Surrogate-model predictions

[ML-estimated r²SCAN+rVV10] InGaN2(010) [wurtzite (10-10)]/Rb2PtC2(10-10) junction: work of separation W_sep = 0.87 J/m^2
[ML-estimated r²SCAN+rVV10] ThGe(100)/CoGe(001) junction: work of separation W_sep = 2.93 J/m^2
[ML-estimated r²SCAN+rVV10] Fm-3m Ni(110) on Fd-3m Bi2Ru2O7(110): work of separation W_sep = 2.41 J/m^2
[ML-estimated r²SCAN+rVV10] Gd2BiO2(001)/XeF2(101) junction (remark: this method failed a lab check: work of separation): work of separation W_sep = 6.23 J/m^2
[ML-estimated r²SCAN+rVV10] MnTe(0001)/Ga2Te5(100) junction: work of separation W_sep = 0.52 J/m^2
[ML-estimated r²SCAN+rVV10] SrAg5(10-10)/InSe(0001) [P63/mmc] junction (remark: this method failed a lab check: work of separation): work of separation W_sep = 0.82 J/m^2
[ML-estimated r²SCAN+rVV10] MoN(11-20)/In(101) junction: work of separation W_sep = 2.13 J/m^2
[ML-estimated r²SCAN+rVV10] PtSi(011)/BaSnO3(110) junction (remark: this method failed a lab check: work of separation): work of separation W_sep = 2.11 J/m^2
[ML-estimated r²SCAN+rVV10] LaOBr(001)/Mo(110) interface (remark: this method failed a lab check: a work of adhesion's change between two substrates): work of separation W_sep = 0.61 J/m^2
[ML-estimated r²SCAN+rVV10] Y2Si2O7(111)/Cu3Au(111) interface (remark: this method failed a lab check: a work of adhesion's change between two substrates): work of separation W_sep = 0.81 J/m^2
[ML-estimated r²SCAN+rVV10] Pb(111)/BaBiO3(010) junction (remark: this method failed a lab check: work of separation): work of separation W_sep = 1.1 J/m^2
[ML-estimated r²SCAN+rVV10] P21212 Pd7Se4(100) on Pm-3m YAg(110): work of separation W_sep = 3.18 J/m^2